Estimated by a model fitted to DFT

When N migration by the vacancy mechanism in SiC [F-43m] (3C, on Si's site, paired with a vacancy of Si, charge 0) is calculated with estimated r2SCAN, the migration barrier is 5.79 eV.
We ran surrogate HSE06 on Mg on the Hf sublattice adjacent to a single Nb atom replacing Hf in polar orthorhombic HfO2 (remark: shallow levels aren't counted) and found that its +2/+1 ionization level above the VBM is 0.61 eV.
When interstitial iron beside tellurium in place of one silicon atom in silicon is calculated with ML-predicted HSE06 (remark: shallow levels aren't counted), the +1/0 ionization level above the VBM is 0.89 eV.